At the ML-DFT (r2SCAN) level, Hf2Au2Al in Cmmm shows a plasma frequency of 4.37 eV.

At the ML-hybrid DFT (HSE06) level, Al replacing Zn in ZnIn2Se2S2 in P1 (remark: further charges may be stable) shows a transition level above valence band (+1/0) of 2.17 eV.

At the ML-GW (G₀W₀@r2SCAN) level, Ag2GaAlTe4 in I-42m shows an estimated band gap of 1.09 eV.

According to ML-r2SCAN+rVV10, the interface between Ni (111) and monazite-structured LaPO4 (010) (remark: this method failed a lab check) has a work of separation of 0.75 J/m².

According to an ML model of a dielectric-dependent hybrid with spin–orbit coupling, the BaSnO3/AgNb0.75Sb0.25O3 interface (substrate: LaScO3(001)) (remark: this method failed a lab check) has an electron barrier from the first layer into the second of 0.04 eV.

At the ML-r2SCAN+U and HSE06 level, Mn2FeNbO6 in R3 shows a static dielectric constant of 27.7.

According to ML-r2SCANh, Li3PSe4 in Pmn21 has an electronic permittivity of 4.31.

At the ML-r2SCAN+U+rVV10 level, CrW2Se7 in P21/c shows an estimated band gap of 0.50 eV.

At the ML-DFT (r2SCAN) level, V3Ir deposited on a-HfO2, with 7 interfacial O atoms per nm² (remark: a learned potential made the glass; this method failed a lab check) shows an effective work function of 4.36 eV.

At the ML-r2SCAN with HSE06's shift level, amorphous Fe12Te84Se4 (at.%) (remark: a learned potential made the glass; this method failed a lab check) shows an estimated Tauc gap of 0.64 eV.

At the ML-r2SCAN+rVV10 level, amorphous Si71Al24Ca5 oxynitride with 64% N (remark: a learned potential made the glass) shows a Young's modulus of 186 GPa.

According to ML-DFT (r2SCAN), a (100)-oriented SrCaPt2Sn4 surface in Amm2 has a surface energy of 0.79 J/m2.

According to ML-r2SCAN with HSE06 band edges, HfSi2 deposited on H-terminated diamond (001) (remark: this method failed a lab check) has an electron barrier of 4.66 eV.

At the ML-DFT (r2SCAN) level, Pd and V on each other's sites in V3Pd in Pm-3n (charge: 0) shows an energy to exchange two nearby atoms of 0.41 eV.

At the ML-DFT (r2SCAN) level, Ru2PdPt8 in C2/m shows a shear modulus of 93 GPa.

According to an ML model of a learned potential, amorphous SiO2–MgO (64 mol% SiO2, 36 mol% MgO) has a density of 2.45 g/cm³.